Mo_i diffusion in MoMnAl2 in P4mm, tetragonal (path: the easiest) was studied in ML-r²SCAN on a learned potential's paths, where its migration barrier equals 0.7 eV. Within ML-r²SCAN+rVV10, NpBr4 in I41/amd (remark: without LO-TO splitting) is found to have a highest zone-center phonon of 199 cm-1. AgCdAlTeSe2 in C222_1, orthorhombic was studied in ML-r2SCAN, where its mean lattice thermal conductivity with one isotope of each element at 300 K by the Boltzmann equation in r2SCAN equals 1.0 W/(m K). the interface of InGaAs (In fraction 0.8125) with GaAsSb (Sb fraction 0.5625) on a (110) GaSb substrate was studied in ML-HSE06+SOC (remark: this method failed a lab check), where its hole barrier from the first layer into the second equals -0.4 eV. Within an ML model of the study of adsorption in HSE06+D4 (starting from r²SCAN's structures), a (100)-oriented surface of Nb18N19 in Pmm2, orthorhombic is found to have an adsorption energy of Cl by HSE06+D4 of -2.3 eV. the interface of AlSb with GaP on a (001) GaP substrate was studied in ML-HSE06+SOC (remark: this method failed a lab check), where its hole barrier from the first layer into the second equals 1.3 eV. monolayer GaTe on graphite was studied in ML-r²SCAN+rVV10 with HSE06 band edges (remark: this method failed a lab check), where its electron barrier equals 1.0 eV. BaZr2Sc2WC5 in P2/m, monoclinic was studied in ML-r2SCAN, where its formation energy equals -0.5 eV/atom. The Nb_Si defect in orthorhombic inverse perovskite Ca3SiO in Pnma, orthorhombic was studied in ML-DD-RSH-CAM (remark: further charges may be stable), where its transition level above valence band (+1/0) equals 0.1 eV. Within ML-r2SCAN, a (001)-oriented surface of CaB2N16 in Cmmm, orthorhombic is found to have an ionization potential of 6.9 eV. The (21-1) surface of Co2Rh3 in C2/m was studied in ML-RPBE, where its adsorption energy of H2O by RPBE equals -0.2 eV. two-layer TaCd2Te2 was studied in ML-r²SCAN+rVV10 (remark: this method failed a lab check), where its work of separation equals 0.35 J/m². Within ML-RPBE, a (001)-oriented surface of HgZnTe2 in P-4m2, tetragonal is found to have an adsorption energy of H by RPBE of 1.4 eV. Within ML-r2SCAN, ScSe on CdS(0001) is found to have an interface energy of -1.3 J/m². Ag2HgBr4 in P-42m, tetragonal was studied in ML-r²SCAN+rVV10, where its static dielectric constant equals 9. Al10ZnO20 in P31m was studied in ML-r2SCAN, where its formation energy equals -2.7 eV/atom. amorphous W43B42Ir15 was studied in ML-r2SCAN (remark: a learned potential made the glass; the modulus is about 15% above a fully relaxed glass's), where its Young's modulus equals 265 GPa. P41212 SiO2(001) on I-42d CuInS2(110), fit 2 was studied in ML-r²SCAN+rVV10 with HSE06 band edges, where its valence offset (film less substrate) equals -3.3 eV. Within ML-r²SCAN+rVV10, two-layer FeIn2S4 (remark: this method failed a lab check) is found to have a work of separation of 0.32 J/m². Eu4HfSnO10 in P2_1, monoclinic was studied in ML-r2SCAN, where its electron effective mass equals 27 m_e. rhodium containing dissolved bromine at 550 kelvin was studied in ML-r2SCAN, where its free energy of segregation to grain boundaries equals -1.4 eV. the interface of Ca0.5Pb0.5ZrO3 with Ba0.5Sr0.5Zr0.75Hf0.25O3 on a (001) Sr0.5Ca0.5SnO3 substrate was studied in an ML model of a dielectric-dependent hybrid+SOC (remark: this method failed a lab check), where its electron barrier from the first layer into the second equals -0.3 eV. The (001) surface of Ba2Rh3Ge5 in Ibam was studied in ML-r2SCAN, where its surface energy equals 0.8 J/m2. Within ML-r2SCAN, Cu at infinite dilution in Ni in P6_3/mmc, hexagonal is found to have a heat of solution from its element of 0.1 eV. CaPb3 on Ge(111) was studied in ML-r²SCAN with HSE06 band edges (remark: this method failed a lab check), where its electron barrier equals 0.5 eV. SSnO4 in C2/m, monoclinic was studied in ML-HSE06, where its electronic permittivity equals 3.2. Within ML-r2SCAN, ZrRu5As2 in Immm, orthorhombic is found to have an estimated band gap of 0.0 eV. Within ML-r²SCAN with HSE06 band edges, the Mg_Ga defect in MgGaSi5C6 in Pbam, orthorhombic (remark: further charges may be stable) is found to have a transition level above valence band (0/-1) of 0.4 eV. amorphous Ir58Al42 oxynitride with 65% N was studied in ML-r²SCAN with HSE06's shift (remark: a learned potential made the glass; this method failed a lab check), where its estimated Tauc gap equals 2.9 eV. Within ML-r²SCAN+rVV10, C14H22Cu3O16S2 in P-1, triclinic is found to have an electron effective mass of 20 m_e. Within ML-HSE06, YRuRhGe2 in I-4m2, tetragonal is found to have an estimated band gap of 0.0 eV. the cubic Cu3Au(110)/trigonal Cs2PtC2(11-20) interface was studied in ML-r²SCAN+rVV10 with HSE06 band edges (remark: this method failed a lab check), where its electron barrier equals 0.7 eV.